Estimates, from a fitted model

# ML-estimated formation enthalpy [eV per atom]; ML-estimated volume per atom [Å³]
K2NpMn2C8O10, -1.47, 15.00
ThN0.95Pt0.05, -1.94, 17.12
Na2ThF6 (Fm-3m), -3.83, 13.71
UGe (P63/mmc), -0.50, 22.7
AcLuBr6, -2.29, 31.7
UCr2In2, -0.07, 20.0